Estimated by a model fitted to DFT

| crystal | symmetry | case | theory | result |
|---|---|---|---|---|
| HfO2 | Pca21 | nearest-neighbor pair of strontium at a hafnium site and lithium at a hafnium site | ML-predicted HSE06 | binding energy (attraction positive) for Li_Hf(-1) + Sr_Hf(0) → Li_Hf–Sr_Hf(-1) 1.77 eV |
| monoclinic Ga2O3 | - | Cl on O's site next to Nb on Ga's site | surrogate HSE06 | E_B (neutral) -0.03 eV |
| alpha-quartz O2Si | - | substitutional N on the O site adjacent to vanadium at an interstitial site | ML-estimated HSE06 hybrid DFT | binding energy of the complex for (N_O-vanadium_i)^+2 formed from N_O^0 + vanadium_i^+2 (isolated defects minus complex) 1.2 eV |